# A fitted model's guesses (not simulated directly)

monoclinic FrSn₃Te₉As₄Au₅ (space group P2₁/c); ML-HSE06; predicted band gap 1.01 eV
triclinic AuV₃Li₂Cl₁₈ (space group P1); ML-HSE06; predicted band gap 1.97 eV